Estimates, from a fitted model

# ML-estimated average atomic volume [Å³]; ML-estimated formation enthalpy [eV/atom]; ML-estimated bulk modulus [GPa]; ML-estimated thermal conductivity λ [W/(m K)]
YGe3 | 19.80, -0.53, 78, 19.8
Y3Ga0.95Gd0.05N0.924O0.14 | 20.9, -1.2, 97, 15.1
IrDy2K2Se6 | 26.7, -1.4, 39.7, 1.25
Al4Ba3H6O6F12 | 11.32, -3.1, 51, 1.91
PtGa5Eu | 19.00, -0.61, 83, 22.5
ScLiNa2Cl6 | 23.0, -2.2, 22.1, 1.31
hexagonal Cr15Ca5B4 (space group P63/mmc) | 14.73, -0.06, 106, 6.9